Estimated by a model fitted to DFT

ML-estimated r2SCAN+rVV10 run on SrZn₂As₂(101̄1) with a ThRh₃(100) overlayer (remark: this method failed a lab check: work of separation) finished: work of separation = 3 J/m²
ML-estimated r2SCAN+rVV10 run on Pnnm PtGe2(110) on P4/nmm LaOF(100) (remark: this method failed a lab check: work of separation) finished: work of separation = 1 J/m²
ML-estimated r2SCAN+rVV10 run on WSe₂(0001) with a HfB₂(112̄0) overlayer (remark: this method failed a lab check: work of separation) finished: work of separation = 0.8 J/m²
ML-estimated r2SCAN+rVV10 run on Ce(111) in contact with SrO(110) (rock salt structure) (remark: this method failed a lab check: a work of adhesion's change between two substrates) finished: work of separation = 1.8 J/m²